Approximate values from a learned model for materials that may not exist (not calculations).

ML-r2SCAN+rVV10 run on PtIn₂(110) [Fm-3m]/CaMg₂Sb₂(10-11) [P-3m1] stack (remark: this method failed a lab check) finished: work of separation = 0.87 J/m²
ML-r2SCAN+rVV10 run on F-43m ZnS(100) on P3121 Te(10-10) (remark: this method failed a lab check) finished: work of separation = 0.45 J/m²
ML-r2SCAN+rVV10 run on TbTe(100) [Fm-3m]/AlAs(110) [F-43m] stack (remark: this method failed a lab check) finished: work of separation = 0.82 J/m²
ML-r2SCAN+rVV10 run on SrP(10-10) [P-62m]/NdNbO₄(010) [C2/c] stack (remark: this method failed a lab check) finished: work of separation = 1.00 J/m²
ML-r2SCAN+rVV10 run on Co₂FeSi(110) [Fm-3m]/NiSi₂(111) [Fm-3m] stack (remark: this method failed a lab check) finished: work of separation = 3.11 J/m²
ML-r2SCAN+rVV10 run on Cr₃Si(110) [Pm-3n]/CdS(110) [F-43m] stack (remark: this method failed a lab check) finished: work of separation = 2.58 J/m²
ML-r2SCAN+rVV10 run on Nb₅Ge₃(110) [I4/mcm]/BaSnO₃(110) [Pm-3m] stack (remark: this method failed a lab check) finished: work of separation = 3.15 J/m²
ML-r2SCAN+rVV10 run on Fm-3m Na2S(111) on Cmc21 ZrGeTe4(010) (remark: this method failed a lab check) finished: work of separation = 0.23 J/m²
ML-r2SCAN+rVV10 run on Al(111) [Fm-3m]/MgB₉N(0001) [R-3m] stack (remark: this method failed a lab check) finished: work of separation = 2.47 J/m²
ML-r2SCAN+rVV10 run on ZnTiO₃(10-14) [R-3]/MgO(100) [Fm-3m] stack, coincidence cell 2 (remark: this method failed a lab check) finished: work of separation = 0.89 J/m²
ML-r2SCAN+rVV10 run on LaBi(100) [Fm-3m]/C(0001) [P6₃/mmc] stack (remark: this method failed a lab check) finished: work of separation = 0.35 J/m²
ML-r2SCAN+rVV10 run on P-6m2 WN(10-10) on Pm-3m KTaO3(110), fit 2 (remark: this method failed a lab check) finished: work of separation = 0.99 J/m²
ML-r2SCAN+rVV10 run on BiPO₄(0001) [P3₁21]/HfSiO₄(100) [I4₁/amd] stack (remark: this method failed a lab check) finished: work of separation = 1.21 J/m²
ML-r2SCAN+rVV10 run on Sb₂Te(0001) [P-3m1]/W(110) [Im-3m] stack (remark: this method failed a lab check) finished: work of separation = 2.01 J/m²
ML-r2SCAN+rVV10 run on P-3m1 CaCd2As2(0001) on I4/mmm Bi2O2Te(101) (remark: this method failed a lab check) finished: work of separation = 0.71 J/m²
ML-r2SCAN+rVV10 run on HfS₃(001) [P2₁/m]/InGaAs₂(100) [P-4m2] [zincblende (110)] stack (remark: this method failed a lab check) finished: work of separation = 0.26 J/m²